Surrogate-model predictions

crystal  space group  system  theory  result
alpha-alumina  -  La-Cu pair (La$_\text{Al}$–Cu$_\text{i}$)  surrogate hybrid DFT (HSE06)  complex binding energy for Fermi energy at the conduction band edge (positive means attraction) 0.76 eV
polar orthorhombic hafnium oxide  Pca2$_1$, #29  Co-N pair (Co$_\text{i}$–N$_\text{i}$)  ML-estimated hybrid DFT (HSE06)  complex binding energy for Co$_\text{i}$[2+] + N$_\text{i}$[2+] ⇌ (Co$_\text{i}$-N$_\text{i}$)[4+] (positive means attraction) -0.33 eV
tetragonal zirconia  P4$_2$/nmc, #137  diffusion of the N$_\text{O}$-V$_\text{O}$ complex, charge state +3  ML-estimated hybrid DFT (HSE06)  migration barrier 1.11 eV
3C-silicon carbide  F$\bar{4}$3m, #216  diffusion of interstitial P, charge state +5  ML-estimated hybrid DFT (HSE06)  migration barrier 3.8 eV
diamond cubic silicon  -  Be-Cl pair (Be$_\text{Si}$–Cl$_\text{i}$)  surrogate hybrid DFT (HSE06)  complex binding energy for Be$_\text{Si}$[2-] + Cl$_\text{i}$[+] ⇌ (Be$_\text{Si}$-Cl$_\text{i}$)[-] (positive means attraction) 1.55 eV